{"formula": "La4Mg3Zn3Cu2Au2", "sg": "P3m1", "xc": "ML-r²SCAN", "electrical resistivity times electron MFP [×10⁻¹⁶ Ω m²]": 19.9}
{"formula": "tetragonal NiCoAuP", "sg": "P4/nmm", "xc": "ML-r²SCAN", "electrical resistivity times electron MFP [×10⁻¹⁶ Ω m²]": 11.3}
{"formula": "trigonal Zn3Cu8SiNi8Pd", "sg": "P-3m1", "xc": "ML-r²SCAN", "electrical resistivity times electron MFP [×10⁻¹⁶ Ω m²]": 10.6}
{"formula": "tetragonal Y3Al18SiPd7", "sg": "I41md", "xc": "ML-r²SCAN", "electrical resistivity times electron MFP [×10⁻¹⁶ Ω m²]": 21.5}
{"formula": "tetragonal CaTi4Pa5", "sg": "P4/mmm", "xc": "ML-r²SCAN", "electrical resistivity times electron MFP [×10⁻¹⁶ Ω m²]": 16.4}
{"formula": "tetragonal La2Al4In3Ga", "sg": "P-4m2", "xc": "ML-r²SCAN", "electrical resistivity times electron MFP [×10⁻¹⁶ Ω m²]": 18.3}
{"formula": "Sr4La8Sb7MoO9", "sg": "Pm", "xc": "ML-r2SCAN+rVV10", "electrical resistivity times electron MFP [×10⁻¹⁶ Ω m²]": 134}
{"formula": "Y3Cu2Zn4", "sg": "C2/m", "xc": "ML-r²SCAN", "electrical resistivity times electron MFP [×10⁻¹⁶ Ω m²]": 12.4}
{"formula": "tetragonal YAu4Ag5", "sg": "P4/mmm", "xc": "ML-r²SCAN", "electrical resistivity times electron MFP [×10⁻¹⁶ Ω m²]": 13.6}
{"formula": "hexagonal HfRu6As4", "sg": "P-6m2", "xc": "ML-r²SCAN", "electrical resistivity times electron MFP [×10⁻¹⁶ Ω m²]": 23.0}
{"formula": "trigonal Hf6C2N5", "sg": "P-3m1", "xc": "ML-r²SCAN", "electrical resistivity times electron MFP [×10⁻¹⁶ Ω m²]": 22.7}
{"formula": "monoclinic Zn5Ga10Mo6Au15", "sg": "Pm", "xc": "ML-r²SCAN", "electrical resistivity times electron MFP [×10⁻¹⁶ Ω m²]": 24.3}
{"formula": "La2Al", "sg": "P-3m1", "xc": "ML-r²SCAN", "electrical resistivity times electron MFP [×10⁻¹⁶ Ω m²]": 18.7}
{"formula": "orthorhombic ZrNiSi2", "sg": "Immm", "xc": "ML-r²SCAN", "electrical resistivity times electron MFP [×10⁻¹⁶ Ω m²]": 31.2}
{"formula": "rhombohedral Mg6ScAlCu2Pd2", "sg": "R-3m", "xc": "ML-r²SCAN", "electrical resistivity times electron MFP [×10⁻¹⁶ Ω m²]": 14.8}
{"formula": "tetragonal Y2AuSn", "sg": "P4/mmm", "xc": "ML-r²SCAN", "electrical resistivity times electron MFP [×10⁻¹⁶ Ω m²]": 16.5}
{"formula": "triclinic Ti2NbCo3", "sg": "P1", "xc": "ML-r²SCAN", "electrical resistivity times electron MFP [×10⁻¹⁶ Ω m²]": 24.2}
{"formula": "trigonal AuBiAs", "sg": "P3m1", "xc": "ML-r²SCAN", "electrical resistivity times electron MFP [×10⁻¹⁶ Ω m²]": 9.1}
{"formula": "La5AsSi2", "sg": "I4/mcm", "xc": "ML-r²SCAN", "electrical resistivity times electron MFP [×10⁻¹⁶ Ω m²]": 36.1}
{"formula": "orthorhombic Bi5MoRh6", "sg": "Immm", "xc": "ML-r²SCAN", "electrical resistivity times electron MFP [×10⁻¹⁶ Ω m²]": 22.9}
{"formula": "rhombohedral Ta3MoSeS7", "sg": "R3m", "xc": "ML-r2SCAN+rVV10", "electrical resistivity times electron MFP [×10⁻¹⁶ Ω m²]": 39.1}
{"formula": "BaSr9Y2", "sg": "P4/mmm", "xc": "ML-r²SCAN", "electrical resistivity times electron MFP [×10⁻¹⁶ Ω m²]": 51.6}
{"formula": "Rh2CuSb", "sg": "Fm-3m", "xc": "ML-r²SCAN", "electrical resistivity times electron MFP [×10⁻¹⁶ Ω m²]": 10.1}
{"formula": "tetragonal Ta2Si (ditantalum silicide)", "sg": "I4/mcm", "xc": "ML-r2SCAN+rVV10", "electrical resistivity times electron MFP [×10⁻¹⁶ Ω m²]": 16.3}